Machine-learning estimates, not calculations

At the ML-r2SCAN+rVV10 level, P4/mbm YB4(100) on P4/mmm FePt(100) shows a work of separation of 3.03 J/m².
At the ML-r2SCAN+rVV10 level, hexagonal Mg (0001) covered by tetragonal Pt3Ge (211) shows a work of separation of 3.22 J/m².
According to ML-r2SCAN+rVV10, cubic Ca3SnO (110) covered by cubic HoRh (110) (remark: this method failed a lab check: work of separation) has a work of separation of 1.31 J/m².
According to ML-r2SCAN+rVV10, cubic Mg3NF3 (100) covered by cubic InTe (100) (remark: this method failed a lab check: work of separation) has a work of separation of 0.61 J/m².
At the ML-r2SCAN+rVV10 level, R3m MoS2(0001) on P63/mmc TlInS2(0001) shows a work of separation of 0.25 J/m².
At the ML-r2SCAN+rVV10 level, Fm-3m Cs2PbCl6(110) on F-43m CuI(110) shows a work of separation of 0.49 J/m².
At the ML-r2SCAN+rVV10 level, hexagonal ZrTe (10-11) covered by hexagonal YSi2 (10-10) shows a work of separation of 1.99 J/m².
At the ML-r2SCAN+rVV10 level, cubic RuTe2 (111) covered by cubic CdTe (111)A shows a work of separation of 1.21 J/m².
At the ML-r2SCAN+rVV10 level, the LaScO3 (001) (orthorhombic perovskite structure)–Ir (111) interface (remark: this method failed a lab check: a work of adhesion's change between two substrates) shows a work of separation of 1.54 J/m².
At the ML-r2SCAN+rVV10 level, cubic TmTl (111) covered by cubic NiAl (111) shows a work of separation of 2.89 J/m².
At the ML-r2SCAN+rVV10 level, orthorhombic NaMgF3 (101) covered by cubic SrN2O6 (100) shows a work of separation of 0.66 J/m².
At the ML-r2SCAN+rVV10 level, orthorhombic Sr3P4 (110) covered by orthorhombic PtGe2 (010) (remark: this method failed a lab check: work of separation) shows a work of separation of 1.23 J/m².